Machine-learning estimates for possibly hypothetical materials:

When MnPd6Sn [P-6m2] is calculated with ML-r2SCAN meta-GGA, the minimum plasma frequency is 3.39 eV. We ran ML-r2SCAN+rVV10 on K2TiTeS2 [Cmcm] and found that its electron mass parallel to the c-axis is 0.35 m_0.